Surrogate-model predictions

Compound & Space group & Case & Theory & Remark & Result \\
\hline
wurtzite ZnO & P63mc & C on O's site next to Na on Zn's site & ML-predicted hybrid DFT (HSE06) & - & binding energy (positive if they attract) (C_O(+2) + Na_Zn(-1) → C_O–Na_Zn(+1)) 1.57 eV \\
zircon (ZrSiO₄) & - & (Ti_Si + Ag_Zr) complex & surrogate hybrid DFT (HSE06) & - & binding energy (positive if they attract) (Fermi level at the valence band's top) 0.31 eV \\
A-type lanthanum oxide & - & (S_O + F_O) complex & surrogate hybrid DFT (HSE06) & shallow levels aren't counted & transition level above valence band (+1/-1) 4.9 eV \\
beta-gallium oxide & - & (Si_O + Fe_Ga) complex & estimated hybrid DFT (HSE06) & shallow levels aren't counted & transition level above valence band (+4/+3) 1.72 eV \\
rutile SnO2 & P42/mnm & interstitial Cr next to interstitial F & ML-hybrid DFT (HSE06) & shallow levels aren't counted & transition level above valence band (+1/0) 2.65 eV \\
anatase TiO2 & I41/amd & Be on Ti's site next to Re on Ti's site & ML-hybrid DFT (HSE06) & shallow levels aren't counted & transition level above valence band (0/-1) 3.33 eV \\
diamond cubic silicon & - & (Mnᵢ + Sb_Si) complex & ML-hybrid DFT (HSE06) & - & binding energy (positive if they attract) (between neutral defects) 0.2 eV \\
tetragonal strontium titanate & I4/mcm & (Cuᵢ + B_Sr) complex & estimated hybrid DFT (HSE06) & - & binding energy (positive if they attract) (B_Sr(+1) + Cu_i(+2) → B_Sr–Cu_i(+3)) 0.89 eV \\
zinc-blende ZnSe & F4̄3m & (Fᵢ + Ge_Zn) complex & ML-predicted hybrid DFT (HSE06) & - & binding energy (positive if they attract) (Ge_Zn(0) + F_i(-1) → Ge_Zn–F_i(-1)) 0.26 eV \\
m-hafnium oxide & - & (Oᵢ + v_Hf) complex & ML-estimated hybrid DFT (HSE06) & - & binding energy (positive if they attract) (v_Hf(-4) + O_i(-2) → v_Hf–O_i(-6)) -0.61 eV \\
silicon carbide & P6₃mc & interstitial Co diffusion, 4H, net charge 0 & ML-DFT (r2SCAN) & - & migration barrier 1.57 eV \\
wurtzite GaN & P63mc & Hf on Ga's site next to Hf on Ga's site & surrogate hybrid DFT (HSE06) & shallow levels aren't counted & transition level above valence band (+2/+1) 2.99 eV \\